Machine-learning estimates, not calculations

wurtzite AlN (P63mc), C on N's site next to P on N's site; estimated HSE06 (remark: shallow levels aren't counted); energy of the +1/0 transition above the valence band top 1.66 eV